{"compound": "Cs9PtO4 (310) surface", "space_group": "I4/mcm, No. 140", "method": "ML-r²SCAN+rVV10", "surface energy γ [J m⁻²]": 0.18}
{"compound": "ordered InTe0.5S2.5 (010) surface", "space_group": "P-1, No. 2", "method": "ML-r²SCAN+rVV10", "surface energy γ [J m⁻²]": 0.33}